Predictions of a model fitted to DFT for possibly hypothetical materials (not simulated directly):

Al12Hf (No. 225) / ML-r²SCAN (remark: without LO-TO splitting) / highest Γ-point phonon frequency: 403 1/cm